amorphous Ti53Al32Ge15 oxide by ML-r²SCAN+rVV10 (remark: a learned potential made the glass) -> density 3.79 g/cm³
amorphous Zn40Al37In12Ge11 oxide by ML-r²SCAN+rVV10 (remark: a learned potential made the glass) -> density 4.66 g/cm³
glassy Ta24.92Y4.2B0.9O69.97 by ML-r²SCAN+rVV10 (remark: a learned potential made the glass) -> density 7.24 g/cm³
glassy Si25.9La10.8Al1.9O42.3N19 by ML-r²SCAN+rVV10 (remark: a learned potential made the glass) -> density 3.98 g/cm³
melt-quenched amorphous lanthanum-chromium-arsenic (76 at.% La, 14 at.% Cr and 10 at.% As) by ML-r²SCAN+rVV10 (remark: a learned potential made the glass) -> density 6.13 g/cm³
glassy Zr23.5Hf13.5Si1.5O30.8N30.8 by ML-r²SCAN+rVV10 (remark: a learned potential made the glass) -> density 7.09 g/cm³
amorphous Pb42Zr29Al29 oxide by ML-r²SCAN+rVV10 (remark: a learned potential made the glass) -> density 6.25 g/cm³
glassy germanium-tellurium-selenium (12 at.% Ge, 35 at.% Te and 53 at.% Se) by ML-r²SCAN+rVV10 (remark: a learned potential made the glass) -> density 4.84 g/cm³
glassy Hf13.8La9.8Al8.7Sn4O63.6 by ML-r²SCAN+rVV10 (remark: a learned potential made the glass) -> density 6.93 g/cm³
amorphous Sn84Ge16 oxide by ML-r²SCAN+rVV10 (remark: a learned potential made the glass) -> density 6.24 g/cm³
glassy Al35.1Sr6.2O58.8 by ML-r²SCAN+rVV10 (remark: a learned potential made the glass) -> density 3.32 g/cm³
glassy tin-germanium-sulfur (21 at.% Sn, 24 at.% Ge and 55 at.% S) by ML-r²SCAN+rVV10 (remark: a learned potential made the glass) -> density 3.84 g/cm³
glassy Ge29.6Al4.4O65.9 by ML-r²SCAN+rVV10 (remark: a learned potential made the glass) -> density 3.57 g/cm³
amorphous Hf56In7Se31S6 by ML-r²SCAN+rVV10 (remark: a learned potential made the glass) -> density 10.87 g/cm³
amorphous Sn50In32Zn18 oxide by ML-r²SCAN+rVV10 (remark: a learned potential made the glass) -> density 6.58 g/cm³
glassy Hf17.6Si9.3Al7.6O65.4 by ML-r²SCAN+rVV10 (remark: a learned potential made the glass) -> density 6.27 g/cm³
glassy Ti18.9Si13.9B5.8O36.3N25.2 by ML-r²SCAN+rVV10 (remark: a learned potential made the glass) -> density 3.29 g/cm³
glassy Si22.2Ca19Ba4.1O29N25.7 by ML-r²SCAN+rVV10 (remark: a learned potential made the glass) -> density 3.25 g/cm³
amorphous B83Ta9Sr8 oxide by ML-r²SCAN+rVV10 (remark: a learned potential made the glass) -> density 2.96 g/cm³
glassy La21.8Hf8.1Si5.2Ti1.8O63 by ML-r²SCAN+rVV10 (remark: a learned potential made the glass) -> density 6.39 g/cm³
glassy Zn22.3Al12.4Zr8.1O57.2 by ML-r²SCAN+rVV10 (remark: a learned potential made the glass) -> density 4.78 g/cm³
amorphous Mg64Ga27Al9 oxide by ML-r²SCAN+rVV10 (remark: a learned potential made the glass) -> density 3.68 g/cm³
glassy Hf13.8Al11.1Ta8.8O66.3 by ML-r²SCAN+rVV10 (remark: a learned potential made the glass) -> density 7.42 g/cm³
amorphous Hf65Ba17Si12Zr6 oxide by ML-r²SCAN+rVV10 (remark: a learned potential made the glass) -> density 7.47 g/cm³